# Machine-learning estimates for materials that may not exist (not calculations)

tetragonal Zr2HfFe5B2 (zirconium hafnium iron boride) [P4/mbm] by ML-r²SCAN => D(EF) 0.59 per eV per atom
cubic Rb2FrFeF6 (rubidium francium iron fluoride) [Fm-3m] by ML-r2SCAN+U => separation between the lowest conduction band and the next one of the same spin 0.0 eV
tetragonal intermetallic Mn4Pt3 [I4/mmm] by ML-r²SCAN => DOS spin polarization at EF -1 %
Fm-3m NbC(100) on Fm-3m KH(100) by ML-r2SCAN+rVV10 with HSE06 band edges (remark: this method failed a lab check) => hole barrier height 3.1 eV
rhombohedral Cs5BrCl4 [R-3m] by ML-r2SCAN + spin-orbit coupling => spin-splitting coefficient αVB 0.000 eV Å
monoclinic La4Te3O4 [C2/m] by ML-r2SCAN + spin-orbit coupling => magnitude of the valence-band spin splitting 0.0 meV
cubic RbI(100)/sodalite-type Ca4Al6O13(100) interface, coincidence cell 2 by ML-r2SCAN+rVV10 => interface dipole Δ 0.5 eV
monoclinic intermetallic Mg2ScV [P2_1/m] by ML-r²SCAN => plasmonic FOM (−Re ε/Im ε) at 633 nm 0.3
orthorhombic MnCoKGe2 (manganese cobalt potassium germanide) [Pmma] by ML-r²SCAN => Young modulus 53 GPa
monoclinic intermetallic Y2Au4Zn [C2/m] by ML-r²SCAN => solar absorptance of an opaque sample 41 %
orthorhombic Sr2Na3SbO6 [Fddd] by ML-GGA-PBEsol => magnetic moment 0.00 μ_B/atom
triclinic Bi2LuCaB3Sb2O15 [P-1] by ML-r²SCAN => predicted derivative of the smallest direct gap with respect to ln V -1.9 eV
monoclinic Ti2WO7 (titanium tungsten oxide) [P2_1/c] by ML-r2SCANh, of the electrons alone, at long wavelengths => Δn 0.14
orthorhombic intermetallic Pd4Zn [Immm] by ML-r²SCAN (remark: probably metallic, and in good metals electrons carry most of the heat) => minimal lattice thermal conductivity (k_min) 0.81 W m-1 K-1
orthorhombic Sc2Ru3Ge5 (scandium ruthenium germanide) [Ibam] by ML-r²SCAN => imaginary part of the interband dielectric function at 3 eV 18
monoclinic Sc2GeSe5 [C2/c] by ML-r2SCAN+rVV10 => average phonon frequency 157 cm-1
Y12TiIr6O8 [P21/m] by ML-r²SCAN => real part ε1 of the complex permittivity for 633 nm light 4
monoclinic NaInGaAs2 (sodium indium gallium arsenide) [P2_1/c], temperature: 300 K by ML-r²SCAN => ρc_v 1.6 MJ/(m³ K)
SrYPt2Ga2 [P-3m1] by ML-r²SCAN => minimum plasma frequency 3.3 eV
MgMoC2 [R3m] by ML-r²SCAN => second-order elastic constant C13 78 GPa
cubic intermetallic SrCaMgAl [F-43m] by ML-r²SCAN => imaginary part of the interband dielectric function at 1.5 eV 15
monoclinic Ga12KCsH6Br6 [Cc], temperature: 300 K by ML-r²SCAN => median relaxation time τ of the heat carriers 7 ps
tetragonal Eu2AgZn3Ge4 (europium silver zinc germanide) [P4/nmm] by ML-r²SCAN => second-order elastic constant C13 51 GPa
hexagonal V5Ge3 (vanadium germanide) [P6_3/mcm] by ML-r²SCAN => density of states at the Fermi energy 0.59 per eV per atom